Estimates, from a fitted model

compound | ML-estimated ε_∞
Hf0.91Y0.09O1.9 | 4.40
SnNCl [R-3m, no. 166] | 4.64
W2Pr3I6Cl10 | 4.36
Ag2NiGeO4 [I-4, no. 82] | 4.18
CdPrI5 | 4.95
Zn7Mg2Se9 | 5.5
V4.8Fe0.2O9 | 8.2
Al0.9In0.1N | 4.34
Ni3NaCl7 | 3.29
LaKSi3O8 | 2.63
MnLa2BiO6 | 5.8
Sc2CuO4 | 5.1